Properties predicted by machine learning for materials that may not exist (not simulated directly):

[ML-r²SCAN+rVV10] K2TiSbO5 in P21: shear modulus μ = 35.6 GPa
[ML-r²SCAN on a learned potential's paths] ordered Hg0.2Mg0.8Se in R3m, Mg vacancy migration, ion charge: 2, path: the easiest: activation energy for migration = 0.89 eV